Output of a DFT surrogate for possibly hypothetical materials (not simulated directly):

Ti5Zn2Si (I4/mmm) by ML-r²SCAN -> speed of longitudinal sound waves 6.29 km s⁻¹